A fitted model's guesses (not calculations)

Compound; Symmetry; System; Theory; Remark; Result
orthorhombic CaTeS3; Pna21; -; ML-r2SCAN+rVV10 and r2SCAN; -; largest harvesting figure 1.70 GPa
trigonal CsRb2At3; P-3m1; -; ML-r2SCAN+rVV10 and r2SCAN; -; electron Frohlich coupling 2.53
amorphous Ge12.7Te11.7Ti9O66.7; -; -; ML-r2SCAN+rVV10; a learned potential made the glass; mean bond length 1.863 Å
Cu2SiSe3; C2/m; -; ML-r2SCAN; -; gap slope with pressure 45 meV/GPa
monoclinic BaSrTe2; C2/m; -; ML-r2SCAN; -; r2SCAN gap without the coupling 2.01 eV
Ag2CdSnS4; P4/n; -; ML-r2SCAN + spin-orbit coupling; -; valence spin splitting coefficient α 0.0176 eV Å
La3Cu9In2; Immm; -; ML-r2SCAN; -; permittivity at 633 nm (ε1) -8.0
orthorhombic bismuth selenoiodide (BiSeI); Cmme; -; ML-r2SCAN+rVV10; -; elastic constant (C44) 8.3 GPa
tetragonal Li4Cu2SbAsS8; P-4; -; ML-r2SCAN+rVV10 shifted to the HSE06 gap; -; birefringence at long wavelengths 0.082
orthorhombic CaNiCoIn; Pmmm; -; ML-r2SCAN; -; daylight through a 10 nm film 28.7 %
MgMnGaO4; P4122; -; ML-r2SCAN+U and HSE06; -; largest longitudinal d 0.2 pC/N
hexagonal Y3FeInS7; P63; 300 K; ML-r2SCAN; -; heat capacity weighted anharmonic linewidth percent of frequency 5.36
tetragonal NbPd3(112)/zircon-type HfSiO4(100) junction; -; -; ML-r2SCAN+rVV10; -; interface dipole 0.42 eV
orthorhombic USi4; Imma; -; ML-r2SCAN; -; longitudinal sound speed 5.58 km/s
hexagonal Ag18AuHg3In6; P63/m; -; ML-r2SCAN; -; rms Fermi velocity 9.7 ×10⁵ m/s
cubic Cs2LiAsI6; Fm-3m; -; ML-r2SCAN+rVV10 shifted to the HSE06 gap; -; direct absorption at 589 nm 0.0 per μm
hexagonal SrCu2Al; P63/mmc; -; ML-r2SCAN; -; interband ε2 (0.75 eV) 19.4
Ni2ScGaO5; Cmc21; -; ML-r2SCAN; -; zero point energy 67.2 meV/atom
orthorhombic YPtTi11; Aem2; -; ML-r2SCAN; -; wavelength (dip in reflectance) 451 nm
monoclinic Cs4Na3AgIr2S8; C2; -; ML-r2SCAN shifted to the HSE06 gap; -; predicted onset above band gap 0.064 eV
monoclinic Li3Zn2AuO6; C2/m; -; ML-r2SCAN shifted to the HSE06 gap; -; direct absorption at 589 nm 0.0 per μm
orthorhombic Ca3GaUSi2; Imm2; -; ML-r2SCAN; -; hydrostatic bulk modulus 50 GPa
Tb3Ru4Si12; P4/mmm; -; ML-r2SCAN; -; formation energy with spin-orbit coupling -0.62 eV/atom
tetragonal Y2CuSb4; P4/nmm; -; ML-r2SCAN+rVV10; -; absorption of a small sphere in water (700 to 1350 nm) 6.23 μm²/μm³